1. Nd6O7Se2 in P2/m: ML-DFT (r2SCAN) electronic contribution to the dielectric constant 5.06
2. Rb2Ra5P3Cl3O16 in P1, #1: ML-hybrid DFT (HSE06) electronic contribution to the dielectric constant 2.70